Approximate values: calculated results with some random noise added.

Based on approximate HSE06, the transition level above valence band (-1/-2) for a vacancy of O next to a vacancy of Y in cubic Y2O3 (Ia-3) is estimated at about 3.86 eV.
For the transition level above valence band (0/-1) for the C_Si–N_i center in 4H-SiC (remark: C_Si–N_i(0) can rearrange into a lower defect; C_Si–N_i(-1) can rearrange into a lower defect; C_Si–N_i can rearrange into a lower defect), the approximate r²SCAN value is about 1.69 eV.
Method: approximate PBE0; property: transition level above valence band (+4/+2); structure: C on O's site next to Ti on Zr's site in monoclinic ZrO2 (P21/c); value: about 2.92 eV.
Approximate r²SCAN puts the transition level above valence band (0/-2) for the Sb_Ge–V_Ge center in tetragonal GeO2 (remark: the host may rearrange around Sb_Ge–v_Ge(0)) at about 0.67 eV.
Estimated transition level above valence band (+1/0) for the Al_Zr–F_O center in m-ZrO2 (approximate PBE0): 0.89 eV.
In this work, the transition level above valence band (0/-2) for Be on In's site next to Zn on In's site in zinc-blende InP (F-43m) (remark: the host may rearrange around Be_In–Zn_In(0)) at the approximate HSE06 level is 0.32 eV.
System: F on O's site next to Zr on Y's site in cubic Y2O3 (Ia-3); functional: approximate HSE06; transition level above valence band (0/-1): 5.73 eV.
According to approximate HSE06, the transition level above valence band (+2/+1) for Si vacancy in zinc-blende SiGe (F-43m, an ordered alloy) (remark: at or just beyond a band edge in HSE06) equals -0.26 eV.
The approximate PBE0 functional places the transition level above valence band (+2/+1) for Mg on Zn's site next to Sn on Zn's site in wurtzite ZnO (P63mc) at about 2.69 eV.
We report the approximate r²SCAN transition level above valence band (+2/+1) for the C_Al–Cl_O center in α-Al2O3 (remark: C_Al–Cl_O can rearrange into a lower defect) as 2.35 eV.
